formula, method, result
"barium zirconate (110) (Pm-3m)/Ba3P4 (010) (Fdd2) heterostructure, fit 2", ML-r²SCAN+rVV10 with HSE06 band edges, band offset VBM(BaZrO3) − VBM(Ba3P4) -3.3 eV
La4O4Se3 (110) (Amm2)/GST (0001) (P-3m1) heterostructure, ML-r²SCAN+rVV10 with HSE06 band edges, band offset VBM(La4O4Se3) − VBM(Ge2Sb2Te5) -0.4 eV
P21/c SrNb2O6(010) on C2/m Ga2O3(100), ML-r²SCAN+rVV10 with HSE06 band edges, band offset VBM(SrNb2O6) − VBM(Ga2O3) -0.3 eV
R-3m MgCN2(01-12) on F-43m GaP(110), ML-r²SCAN+rVV10 with HSE06 band edges, band offset VBM(MgCN2) − VBM(GaP) -1.9 eV
lithium chloride (100) (Fm-3m)/MgPSe3 (0001) (R-3) heterostructure, ML-r²SCAN+rVV10 with HSE06 band edges, band offset VBM(LiCl) − VBM(MgPSe3) -1.3 eV
xenon (110) (Fm-3m)/tungsten diselenide (0001) (P63/mmc) heterostructure, ML-r²SCAN+rVV10 with HSE06 band edges, band offset VBM(Xe) − VBM(WSe2) -3.0 eV
barium fluoride (111) (Fm-3m)/Ag3PSe4 (010) (Pmn21) heterostructure, ML-r²SCAN+rVV10 with HSE06 band edges, band offset VBM(BaF2) − VBM(Ag3PSe4) -3.8 eV
selenium (10-10) (P3121)/gallium arsenide (111)B (F-43m) heterostructure, ML-r²SCAN+rVV10 with HSE06 band edges, band offset VBM(Se) − VBM(GaAs) -0.5 eV
P4mm BaTiO3(110) on Cmcm BaCu4S3(011), ML-r²SCAN+rVV10 with HSE06 band edges, band offset VBM(BaTiO3) − VBM(BaCu4S3) -2.7 eV
copper(I) chloride (110) (F-43m)/alumina (11-23) (R-3c) heterostructure, ML-r²SCAN+rVV10 with HSE06 band edges, band offset VBM(CuCl) − VBM(Al2O3) 2.8 eV
"silicon nitride (10-10) (P31c)/vanadium pentoxide (001) (P21/m) heterostructure, fit 2", ML-r²SCAN+rVV10 with HSE06 band edges, band offset VBM(Si3N4) − VBM(V2O5) 1.6 eV
InGaP2 (001) (P-4m2) [zincblende (100)]/BaZrN2 (001) (P4/nmm) heterostructure, ML-r²SCAN+rVV10 with HSE06 band edges, band offset VBM(InGaP2) − VBM(BaZrN2) 0.5 eV
sodium fluoride (100) (Fm-3m)/copper tantalum sulfide (100) (P-43m) heterostructure, ML-r²SCAN+rVV10 with HSE06 band edges, band offset VBM(NaF) − VBM(Cu3TaS4) -3.5 eV
"carbon (111) (Fd-3m)/potassium chloride (100) (Fm-3m) heterostructure, fit 2", ML-r²SCAN+rVV10 with HSE06 band edges, band offset VBM(C) − VBM(KCl) 1.0 eV
"P21/c SrBiO3(010) on Pm-3m BaSnO3(110), fit 2", ML-r²SCAN+rVV10 with HSE06 band edges, band offset VBM(SrBiO3) − VBM(BaSnO3) 1.8 eV
"P63/mmc K3As(10-10) on Fm-3m RbBr(100), fit 2", ML-r²SCAN+rVV10 with HSE06 band edges, band offset VBM(K3As) − VBM(RbBr) 4.0 eV